Learned estimates of DFT results for materials that may not exist:

formula, theory, remark, electron barrier [eV]
PtZn/InGaP2 (110) contact, ML-r2SCAN with HSE06 band edges, this method failed a lab check, 0.84
MgPd/4H-SiC (0001) contact, ML-r2SCAN with HSE06 band edges, this method failed a lab check, 1.48
"HfMo2/Si (110) contact, with Pt segregated at the interface", ML-r2SCAN with HSE06 band edges, this method failed a lab check, 0.51
IrSn/AlGaN2 (0001) contact, ML-r2SCAN with HSE06 band edges, this method failed a lab check, 1.73
Cd on BP(001), ML-r2SCAN with HSE06 band edges, this method failed a lab check, 1.24
YSe/c-BN (001) contact, ML-r2SCAN with HSE06 band edges, this method failed a lab check, 3.30
Ru2B3/ZnO (10-10) contact, ML-r2SCAN with HSE06 band edges, this method failed a lab check, -0.11
TiC/β-Ga2O3 (001) contact, ML-r2SCAN with HSE06 band edges, this method failed a lab check, -0.07
Ti2N/4H-SiC (0001) contact, ML-r2SCAN with HSE06 band edges, this method failed a lab check, 1.33
Pt7Cu/Si (110) contact, ML-r2SCAN with HSE06 band edges, this method failed a lab check, 0.64
Pd2Si/c-BN (110) contact, ML-r2SCAN with HSE06 band edges, this method failed a lab check, 2.65
"LaS on Si(001), with segregated Sn", ML-r2SCAN with HSE06 band edges, this method failed a lab check, 0.47